Cu3Cr2VO6 (C2/m) / ML-r2SCAN+U / largest local moment: 2.41 μB
Y16VIr15 (Fm-3m) / ML-r²SCAN / largest local moment: 2.24 μB
Fe3GdO6 (R32) / ML-HSE06 / largest local moment: 6.5 μB
K3FeI3Br2F (Pc) / ML-r2SCAN+U / largest local moment: 3.9 μB
Mn8CdMg7N16 (I-4) / ML-r²SCAN / largest local moment: 2.63 μB
HfZr2Cu3O9 (C2/c) / ML-r²SCAN / largest local moment: 0.63 μB
CaLa2CrO6 (R-3) / ML-r²SCAN / largest local moment: 1.60 μB
GaCrO3 (R3c) / ML-r2SCAN+U / largest local moment: 2.46 μB